Surrogate-model predictions

| Compound | Symmetry | Case | Method | Remark | Result |
|---|---|---|---|---|---|
| Sc2O3 | Ia-3, no. 206 | bromine hopping between interstitial positions, bixbyite, +3 charge state | ML-DFT-r2SCAN | - | migration barrier 1.95 eV |
| 4H-SiC | P63mc, no. 186 | pair made of antimony on the carbon site and silver on the silicon site (Sb_C–Ag_Si) | ML-DFT-HSE06 | shallow levels aren't counted | (-/2-) defect level above the top of the valence band 2.18 eV |
| tetragonal SrTiO3 | - | pair made of tungsten on the strontium site and nitrogen on the oxygen site (W_Sr–N_O) | ML-predicted DFT-HSE06 | - | E_bind for (N_O-W_Sr)³⁺ from N_O⁻ + W_Sr⁴⁺ (positive if bound) 0.93 eV |
| ZrSiO4 | I41/amd, no. 141 | pair made of tin on the zirconium site and scandium on the silicon site (Sn_Zr–Sc_Si) | ML-predicted DFT-HSE06 | shallow levels aren't counted | (+/0) defect level above the top of the valence band 0.32 eV |
| AlN | - | hafnium hopping between interstitial positions, +4 charge state | estimated DFT-r2SCAN | - | migration barrier 1.85 eV |
| HfO2 | Pca21, no. 29 | pair made of phosphorus on the oxygen site and magnesium on the hafnium site (P_O–Mg_Hf) | ML-predicted DFT-HSE06 | shallow levels aren't counted | (5+/3+) defect level above the top of the valence band 1.53 eV |
| alpha-Al2O3 | R-3c, no. 167 | pair made of molybdenum on the aluminum site and iron on the aluminum site (Mo_Al–Fe_Al) | ML-predicted DFT-HSE06 | shallow levels aren't counted | (0/-) defect level above the top of the valence band 4.84 eV |
| zinc-blende GaP | F-43m | Be on Ga's site next to Na on Ga's site | surrogate DFT-HSE06 | - | E_bind for (Be_Ga-Na_Ga)²⁻ from Be_Ga⁻ + Na_Ga⁻ (positive if bound) 0.02 eV |
| alpha-quartz GeO2 | P3121, no. 152 | pair made of a vacancy on the germanium sublattice and manganese on the germanium site (V_Ge–Mn_Ge) | ML-DFT-HSE06 | - | E_bind for neutral defects (positive if bound) 1.57 eV |
| ZrN | Fm-3m, no. 225 | migration of the Ge_Zr–V_Zr pair, rock-salt | surrogate DFT-r2SCAN | - | migration barrier 3.13 eV |
| 2H-WS2 | - | pair made of zirconium on the tungsten site and lithium on the tungsten site (Zr_W–Li_W) | estimated DFT-HSE06 | shallow levels aren't counted | (2-/3-) defect level above the top of the valence band 1.21 eV |
| ordered Hf0.5Zr0.5O2 | Pc, no. 7 | pair made of an oxygen interstitial and germanium on the zirconium site (O_i–Ge_Zr), atomically ordered alloy | ML-DFT-HSE06 | - | E_bind for neutral defects (positive if bound) 0.52 eV |
| Si | Fd-3m | Cl migration by the interstitial mechanism, diamond-cubic, charge -1 | ML-predicted DFT-HSE06 | - | migration barrier 1.29 eV |
| GaN | - | pair made of a chromium interstitial and zinc on the gallium site (Cr_i–Zn_Ga) | ML-predicted DFT-HSE06 | shallow levels aren't counted | (2+/+) defect level above the top of the valence band 1.16 eV |
| InGaZnO4 | P2/m, no. 10 | pair made of tin on the gallium site and rhenium on the indium site (Sn_Ga–Re_In), atomically ordered alloy | ML-DFT-HSE06 | shallow levels aren't counted | (3+/2+) defect level above the top of the valence band 1.93 eV |
| hexagonal BN | - | pair made of scandium on the boron site and chlorine on the nitrogen site (Sc_B–Cl_N) | estimated DFT-HSE06 | - | E_bind for E_F = E_v + E_g/2 (positive if bound) 1.41 eV |